Approximate values from a learned model for materials that may not exist

formula, theory, interfacial energy σ [J/m^2]
ZrBi/CdSe(10-10) stack, ML-r2SCAN meta-GGA, -0.23
Nb3Sn/SiGe(110) stack, ML-r2SCAN meta-GGA, 0.44
TiIr/AlAs(001) stack, ML-r2SCAN meta-GGA, 0.87
Ti3Pd5/ZnO(0001) stack, ML-r2SCAN meta-GGA, -1.52
AuSb2/AlGaN2(000-1) stack, ML-r2SCAN meta-GGA, 1.94
TaPd2/4H-SiC(0001) stack, ML-r2SCAN meta-GGA, 1.54
Lu5Si3/3C-SiC(110) stack, ML-r2SCAN meta-GGA, 1.99
Zr/N-terminated diamond(001) stack, ML-r2SCAN meta-GGA, 0.41
TaB2/Si(001) stack, ML-r2SCAN meta-GGA, 1.42
Y/ZnO(0001) stack, ML-r2SCAN meta-GGA, -7.10
YTe/Ge(111) stack, ML-r2SCAN meta-GGA, 0.01
Zr2Pd on diamond(111), ML-r2SCAN meta-GGA, 2.33
ScP/InAlAs2(110) stack, ML-r2SCAN meta-GGA, 0.67
HfGe/InAlP2(110) stack, ML-r2SCAN meta-GGA, 0.55
VPd3/SiGe(110) stack, ML-r2SCAN meta-GGA, -0.54
Mo3Ga on c-BN(110), ML-r2SCAN meta-GGA, 4.03
YZn/AlGaN2(0001) stack, ML-r2SCAN meta-GGA, 0.01
NbIr3/CdS(0001) stack, ML-r2SCAN meta-GGA, 1.31
GdSi2/GaN(000-1) stack, ML-r2SCAN meta-GGA, 0.23
Cr/6H-SiC(0001) stack, ML-r2SCAN meta-GGA, 2.30
Pd on GaAs(001), ML-r2SCAN meta-GGA, -1.26
Co2Si/ZnS(001) stack, ML-r2SCAN meta-GGA, 1.72
TiGe2/InP(001) stack, ML-r2SCAN meta-GGA, 0.77
LaRh3 on CdSe(10-10), ML-r2SCAN meta-GGA, -0.55